# Output of a DFT surrogate for real and hypothetical materials

According to ML-r2SCAN+rVV10 with HSE06 band edges, Ca(111) deposited on matlockite-structured LaOCl(001) has an n-type Schottky barrier of 0.6 eV.
At the ML-r2SCAN+rVV10 with HSE06 band edges level, Ba(110) deposited on B-type pentoxide-structured Nb2O5(111) shows an n-type Schottky barrier of 0.2 eV.
According to ML-r2SCAN+rVV10 with HSE06 band edges, Sb(0001) on KCl(110) (rock salt structure) has an n-type Schottky barrier of 3.5 eV.
At the ML-r2SCAN+rVV10 with HSE06 band edges level, Cu3Au(111) deposited on TiO2(100) (rutile type) shows an n-type Schottky barrier of 0.3 eV.
At the ML-r2SCAN+rVV10 with HSE06 band edges level, Al3Sc(111) on Ta2O5(100) (B-type pentoxide structure) shows an n-type Schottky barrier of 0.6 eV.
At the ML-r2SCAN+rVV10 with HSE06 band edges level, AgMg(110) on SrHfO3(001) (orthorhombic perovskite structure) shows an n-type Schottky barrier of 1.6 eV.
At the ML-r2SCAN+rVV10 with HSE06 band edges level, NiAl(110) deposited on B-type pentoxide-structured Ta2O5(111) shows an n-type Schottky barrier of 0.9 eV.
According to ML-r2SCAN+rVV10 with HSE06 band edges, TiAl(101) deposited on ilmenite-structured MgTiO3(0001) has an n-type Schottky barrier of 0.6 eV.